Estimates for ideal, clean interfaces

crystal; method; remark; ideal work of separation (W_sep) [J m-2]
NbC(100) [Fm3̄m] on CaPdF₆(112̄0) [R3̄]; ML-r2SCAN+rVV10; this method failed a lab check: work of separation; 2.3
Ba₂ZnAs₂(010) [Ibam] on CdSe(101̄0) [P6₃mc]; ML-r2SCAN+rVV10; -; 0.83